Estimated by a model fitted to DFT

{"formula": "baddeleyite-type HfO2", "case": "pair made of an interstitial F atom and Hf-site Cu", "xc": "ML-predicted hybrid DFT (HSE06)", "remark": "shallow levels aren't counted", "(-2/-3) level relative to the valence band maximum [eV]": 2.72}
{"formula": "alpha-Al2O3", "sg": "R-3c", "case": "As on O's site next to a vacancy of Al", "xc": "ML-hybrid DFT (HSE06)", "remark": "shallow levels aren't counted", "(-3/-4) level relative to the valence band maximum [eV]": 5.19}
{"formula": "wurtzite AlN", "sg": "P63mc", "case": "Fe on Al's site next to Sc on Al's site", "xc": "ML-estimated hybrid DFT (HSE06)", "remark": "shallow levels aren't counted", "(0/-1) level relative to the valence band maximum [eV]": 3.29}
{"formula": "β-Ga2O3", "sg": "C2/m", "case": "pair made of an interstitial C atom and antisite O on the Ga sublattice", "xc": "estimated hybrid DFT (HSE06)", "remark": "shallow levels aren't counted", "(-1/-2) level relative to the valence band maximum [eV]": 4.15}
{"formula": "4H-SiC", "case": "pair made of an interstitial Co atom and C-site P", "xc": "ML-estimated hybrid DFT (HSE06)", "remark": "shallow levels aren't counted", "(+3/+2) level relative to the valence band maximum [eV]": 0.04}